These calculated values have been blurred a little, so none is exact.

According to approximate HSE, the metastable transition level below conduction band (-2/-3) for the Ba(Hf)–Sc(Hf) complex in baddeleyite-type hafnium dioxide equals 3.2 eV.
The approximate HSE prediction for the metastable transition level below conduction band (0/-1) of the N(O)–Y(Hf) complex in ferroelectric orthorhombic hafnium dioxide is 3.70 eV.
Question: For the Al(Hf)–H(i) complex in monoclinic hafnium dioxide, what is the metastable transition level below conduction band (-1/-2) in approximate HSE? Answer: about 2.5 eV.
For the metastable transition level below conduction band (0/-1) of the Vac(Hf)–Vac(O) complex in HfZrO4 (hafnium zirconate) (Pc, chemically ordered alloy) (remark: the host may rearrange around v_Hf–v_O(0)), approximate HSE yields about 4.00 eV.
If approximate HSE is used for the C(O)–La(Zr) complex in HfZrO4 (hafnium zirconate) (Pc, chemically ordered alloy) (remark: the host may rearrange around C_O–La_Zr(+3)), the resulting metastable transition level below conduction band (+4/+3) is 3.44 eV.
The approximate HSE value of the metastable transition level below conduction band (+1/0) for the C(O)–Sn(In) complex in bixbyite indium sesquioxide (Ia-3) is 0.17 eV.
With exchange and correlation described by approximate HSE, the metastable transition level below conduction band (0/-1) for the Si(N)–Vac(N) complex in β-trisilicon tetranitride is about 2.24 eV.
The predicted metastable transition level below conduction band (0/-1) for the F(O)–F(O) complex in sinoite (disilicon dinitride oxide), using approximate HSE, is 1.25 eV.
